Approximate values: calculated results with some random noise added.

Entry for N hopping between interstitial positions in ordered crystalline ZnGaInO4 (1- charge state): approximate r2SCAN meta-GGA migration barrier E_m in the [0 1 0] direction = about 1.41 eV.
Approximate r2SCAN meta-GGA predicts the segregation energy at the most favorable site for C in Al at 850 K to be about -1.00 eV.
Approximate HSE06 hybrid DFT puts the charge-state transition level (+2/0) under the CBM for the complex formed by a substitutional Ga impurity at the Mg site and a substitutional Sc impurity at the Mg site in MgO (Fm-3m) at 1.4 eV.
In approximate r2SCAN meta-GGA, the energy change on moving the impurity from the main interface site to the Ga site in the first atomic layer of GaAs associated with the Fe-on-Ga or Fe-on-In substitutional defect at the interface of In0.25Ga0.75As on (001) GaAs (sheet concentration of 1.56×10¹⁴ atoms/cm²) is about 0.03 eV.
Note that the approximate HSE06 hybrid DFT E_b (Fermi level at the valence band maximum, energy released on pairing) for the complex formed by a substitutional Al impurity at the Ga site and a substitutional N impurity at the O site in ZnGaInO4 (P2/m, chemically ordered alloy) (remark: Al_Ga–N_O(+5) may not be converged; N_O(+5) may not be converged) is about 0.2 eV.
